Estimates, from a fitted model

ML-estimated a-axis lattice constant [Å]:
LiMnFeF6 [P4_2/mnm] | 5.36
PrSi2As2 [P4/nmm] | 4.89
Ag2PbF6 [P-3m1] | 5.27
LaSiPd [P-6m2] | 4.29
KAu4Si2 [I4/mcm] | 8.4
Mo5P1.56B1.44 [I4/mcm] | 7.3
Nb5Ta2 [R-3m] | 3.60
CaMg2GaN3 [P6_3/mmc] | 3.97
MnVTiFe [F-43m] | 5.76
Nb2Ir2InBi [I-42d] | 6.3
PrSi6O8 [R-3] | 11.2
Tl6SBr4 [P4/mnc] | 9.0
NiLi2 [P6/mmm] | 3.98
Pb2SnSb0.93Bi0.07O6.5 [Fd-3m] | 9.2
Cd2.34Ir1.66 [Fm-3m] | 7.2
Mg0.95Zn0.05Ni2Sn [Fm-3m] | 6.4
RbAg5Te3 [P4_2/mnm] | 13.9
Si0.98Ge0.02O2.03H0.06 [P4_2/mnm] | 4.40
CsZr2P1.5V1.5O12 [R-3c] | 8.8
Al0.716Co0.0594Ni0.93Cu0.2946 [Pm-3m] | 3.27
BaMgTe3 [P4/nmm] | 7.0
CeHgPN [P4/nmm] | 4.01
Lu2VSbO7 [Fd-3m] | 10.5
Sr(SnPd)2 [P4/nmm] | 4.63
Y(Al2Ni)4 [I4/mmm] | 8.4
ZnSb0.71Fe1.29O4 [Fd-3m] | 7.9
BaFe2Sb2 [I4/mmm] | 4.22
As3Ca2ClO12Sr3 [P6_3/m] | 9.8
Ni0.24Co1.76B [I4/mcm] | 6.29
Hf0.0552Zr0.8648O [P-6m2] | 5.92
NaAgN2 [P4/mmm] | 3.56
Cs2LiAuF6 [Fm-3m] | 7.6